Bear in mind that K3La0.98Ce0.02As2O8 has an ML-estimated energy gap of 6.11 eV.